Estimates, from a fitted model

Columns: ML-estimated shear modulus [GPa]; ML-estimated bulk modulus [GPa]; ML-estimated temperature of fusion [kelvin]
Sc1.9Al0.1O3: 87, 190, 2557
Pt0.01Cr0.99: 113, 150, 2132
AlFePd2: 48.9, 160, 1551
LaZnZr: 25.4, 57, 1205
N3Nd5: 35.0, 80, 1946
Ni4Sb3.78Sn8.22: 38.2, 80, 911
GaP0.96Bi0.04: 52, 90, 1500
SmCr0.372Hf0.558Ge3: 63, 100, 1558
Cd2Mo3O12Rb2: 15.7, 31, 1109
O2Rh2Se: 62, 170, 1503
BaCuZr: 12.3, 29, 948
Br4MnZn: 8.6, 18, 693
LuMnZr: 35.8, 79, 1420
Mn2AlO2: 68, 130, 1727
CoHf0.15Ti0.85O3: 77, 190, 1787
Hf2La4O9Se: 63, 130, 2374
Nd2S7Ru2: 47.4, 100, 1566
Nb0.1Ta1.9N0.86 (P-31m): 147, 290, 2749
Yb2Pr2Ru: 17.4, 42, 1010
Er2S2O7: 36.7, 90, 1337
V3AlS (Pm-3m): 69, 140, 1758
Mn0.74V0.027Fe0.153Mg0.08Sc2O4: 65, 170, 2168
Au10In3Pd: 25.1, 130, 1007
Mn0.0074Zn0.7326Fe0.18Mg0.08Al1.99O4: 103, 210, 2015